# Neural-network predictions for possibly hypothetical materials (not simulated directly)

Calculations on Li4CdGe2TeS6 [Cc] with ML-r2SCAN+rVV10 (remark: without LO-TO splitting) yield a highest zone-center phonon of 434 cm-1.

Calculations on RbCoF4·2H2O [C2/c] with ML-r2SCAN+U (remark: without LO-TO splitting) yield a highest zone-center phonon of 3648 cm-1.

With ML-HSE06+D3, we obtain for NaCd2Zn2P3 [P-4m2] (remark: without LO-TO splitting) a highest zone-center phonon of 321 cm-1.

With ML-r²SCAN, we obtain for Sc4Ni9Rh3 [Pmn21] (remark: without LO-TO splitting) a highest zone-center phonon of 311 cm-1.

Calculations on AgSb15 [P-1] with ML-r2SCAN+rVV10 (remark: without LO-TO splitting) yield a highest zone-center phonon of 176 cm-1.

Calculations on Ba4LaIn2BiTe10 [P-421c] with ML-r2SCAN+rVV10 (remark: without LO-TO splitting) yield a highest zone-center phonon of 184 cm-1.

With ML-r²SCAN, we obtain for Hf2NbC3 [P-3m1] (remark: without LO-TO splitting) a highest zone-center phonon of 684 cm-1.

With ML-r²SCAN, we obtain for Er3VBi3AsO14 [P212121] (remark: without LO-TO splitting) a highest zone-center phonon of 874 cm-1.

With ML-r²SCAN, we obtain for BeGa2S4 [I-42m] (remark: without LO-TO splitting) a highest zone-center phonon of 551 cm-1.

Calculations on LaV2O4 [I41/a] with ML-r²SCAN (remark: without LO-TO splitting) yield a highest zone-center phonon of 604 cm-1.

With ML-r²SCAN, we obtain for SrBi2O3(TeO3) [R3] (remark: without LO-TO splitting) a highest zone-center phonon of 678 cm-1.

With ML-r²SCAN, we obtain for Ca3Mg2O5 [Immm] (remark: without LO-TO splitting) a highest zone-center phonon of 570 cm-1.

Calculations on InGaAg2S4 [Pnnm] with ML-r²SCAN (remark: without LO-TO splitting) yield a highest zone-center phonon of 371 cm-1.

Calculations on Cd(La2PO3)2·La2O [P-1] with ML-r2SCAN+rVV10 (remark: without LO-TO splitting) yield a highest zone-center phonon of 544 cm-1.

With ML-r²SCAN, we obtain for Na5SnP3 [P21/c] (remark: without LO-TO splitting) a highest zone-center phonon of 346 cm-1.

Calculations on GdVSe4 [Cmcm] with ML-r2SCAN+U (remark: without LO-TO splitting) yield a highest zone-center phonon of 367 cm-1.